Estimates, from a fitted model

For each compound: ML-estimated heat of formation [eV/atom]; ML-estimated average volume per atom [Å³]; ML-estimated Young modulus [gigapascals]
Dy6 Fe2 Ga2 O14 S1: -3.07, 12.99, 158
Ag5 Lu1: -0.18, 18.56, 92
B6 Nb1: -0.17, 8.52, 312
C4 I1 O9 Yb1: -1.72, 16.07, 38.2
Mg₀.₉₅Ca₀.₀₅I₂: -1.30, 34.6, 25.5
CdBi2Au6O13: -0.52, 13.80, 102
Gd2 Ge1 O5: -3.21, 14.13, 127
Pr3Y7S2O13: -3.84, 15.72, 169
La15 Nd1 S24: -2.46, 25.0, 86
Ag2 La4 Sn4 Te15: -0.86, 32.2, 47.2
gallium(I) bromide (space group #138): -0.70, 28.3, 25.9
Dy2 O7 Pt2: -2.24, 11.98, 233
LiO3Br: -0.74, 13.27, 48.0
Zn₀.₄₈Ni₀.₅₂O: -1.51, 9.55, 202
H1 Pr1: -0.57, 19.10, 76
Ce₀.₂₈Nd₀.₇₂O₁.₈₅: -3.66, 14.81, 172